Machine-learning estimates, not calculations

monoclinic ZrO2 [P21/c], interstitial C next to interstitial Cu by ML-estimated HSE06 (remark: shallow levels aren't counted) -> (+6/+5) transition level below the conduction band 3.81 eV